Surrogate-model predictions

| Crystal | Symmetry | System | Theory | Result |
|---|---|---|---|---|
| polar orthorhombic HfO2 | - | nearest-neighbor pair of a V_Hf vacancy and a lutetium atom occupying a hafnium site | ML-estimated HSE06 | binding energy of the -3 complex -0.08 eV |
| wurtzite ZnO | - | substitutional C on the O site in the first coordination shell of Na at an interstitial site | ML-predicted HSE06 | complex binding energy, C_O(0) + Na_i(+1) → C_O–Na_i(+1) 0.2 eV |
| Hf0.5Zr0.5O2 in hafnia's polar orthorhombic form, with Hf and Zr in alternate (001) planes | - | P-on-Hf substitution paired with one S atom in place of a host O atom at nearest-neighbour distance | ML-HSE06 | pair binding energy at total charge -1 1.28 eV |
| C | Fd-3m | one In atom in place of a host C atom in the first coordination shell of P substituting for C | ML-predicted HSE06 | pair binding energy at total charge +1 -0.9 eV |
| wurtzite AlN | - | first-neighbour pair formed by one In atom in place of a host Al atom and Sn at a site normally held by Al | ML-HSE06 | neutral complex dissociation energy 0.03 eV |
| beta-Ga2O3 | C2/m | Cu on Ga's site next to interstitial O | estimated HSE06 | pair binding energy at total charge -1 0.55 eV |
| diamond cubic Si | - | extra, interstitial manganese atom beside a Cu_i interstitial | estimated HSE06 | binding energy for Cu_i(+1) + Mn_i(0) → Cu_i–Mn_i(+1) 0.54 eV |
| alpha-quartz SiO2 | P3221 | Hf at a Si site paired with Se substituting for O | surrogate HSE06 | binding energy associated with Hf_Si(0) + Se_O(+2) → Hf_Si–Se_O(+2) 1.76 eV |
| germanium | - | C atom at an interstitial site beside a S_Ge substitution | ML-predicted HSE06 | binding energy for S_Ge(0) + C_i(0) → S_Ge–C_i(0) 2.15 eV |
| wurtzite GaN | - | Y on the Ga sublattice in the first coordination shell of the C-on-Ga substitution | estimated HSE06 | binding energy (attraction positive) for C_Ga(+1) + Y_Ga(0) + e⁻ → C_Ga–Y_Ga(0) 0.75 eV |
| 2H-MoS2 | P63/mmc | Al on Mo's site next to interstitial vanadium (V, which isn't a vacancy) | surrogate HSE06 | binding energy (positive if they attract) (Al_Mo(-2) + vanadium_i(+1) → Al_Mo–vanadium_i(-1)) 2.52 eV |
| bixbyite Y2O3 | - | Sc in place of one Y atom beside Ca on the Y site | surrogate HSE06 | binding energy (positive if they attract) (Ca_Y(0) + Sc_Y(+1) → Ca_Y–Sc_Y(+1)) 0.41 eV |
| zircon-type HfSiO4 | - | 1NN complex of one Mn atom in place of a host Si atom with La on the Si sublattice | surrogate HSE06 | complex binding energy with E_F at mid-gap 0 eV |
| crystalline InGaZnO4, with Ga and Zn ordered in rows | - | 1NN complex of the Si_Zn substitutional defect with Al on the Zn sublattice | ML-predicted HSE06 | binding energy of the pair in charge state +3 -0.64 eV |
| h-BN | P63/mmc | one Al atom in place of a host B atom with Zn on the B sublattice as its nearest neighbour | ML-estimated HSE06 | complex binding energy for total charge +1 0.54 eV |
| zinc-blende GaAs | F-43m | As_Ga-Y_Ga complex | ML-predicted HSE06 | energy gain upon As_Ga(+2) + Y_Ga(0) → As_Ga–Y_Ga(+2) 0.1 eV |